ML-DFT (r2SCAN) predicts that the rubidium sodium beryllium oxide Rb$_{2}$Na$_{4}$Be$_{2}$O$_{5}$ [C2/m, no. 12] has an effective hole mass of 9.8 mₑ.
ML-r2SCAN+rVV10 predicts that C6 Fe1 K1 N3 O3 [R-3, no. 148] has an effective hole mass of 22.7 mₑ.
ML-DFT (r2SCAN) predicts that C$_{17}$H$_{15}$BrO$_{3}$S [P-1, no. 2] has an effective hole mass of 10.3 mₑ.
ML-r2SCAN+rVV10 predicts that Ag1 As1 Be1 Lu1 Rb1 Se6 [P31m, no. 157] has an effective hole mass of 1.06 mₑ.
ML-DFT (r2SCAN) gives the cerium magnesium protactinium oxide CeMgPa$_{2}$O$_{8}$ [I-4m2, no. 119] an effective hole mass of 1.63 mₑ.
ML-r2SCAN+U gives the sodium manganese aluminum oxide Na$_{3}$MnAl$_{3}$O$_{8}$ [P31c, no. 159] an effective hole mass of 4.7 mₑ.
ML-r2SCAN+rVV10 predicts that C$_{20}$H$_{14}$CdN$_{16}$S$_{2}$ [P-1, no. 2] has an effective hole mass of 11.9 mₑ.
ML-DFT (r2SCAN) gives Ag3 Au4 Ga8 Na1 O16 [Cmmm, no. 65] an effective hole mass of 0.95 mₑ.
ML-r2SCAN+rVV10 gives the rubidium potassium tantalum telluride Rb$_{2}$KTaTe$_{4}$ [I-42m, no. 121] an effective hole mass of 0.93 mₑ.
ML-r2SCAN+rVV10 predicts that C$_{12}$H$_{20}$O$_{5}$ [C2, no. 5] has an effective hole mass of 10.5 mₑ.
ML-DFT (r2SCAN) gives the vanadium tin sulfide V$_{12}$Sn$_{5}$S$_{28}$ [P1, no. 1] an effective hole mass of 6.7 mₑ.
ML-r2SCAN+rVV10 predicts that CsLi2TlTiO4 [Ima2] has an effective hole mass of 2.98 mₑ.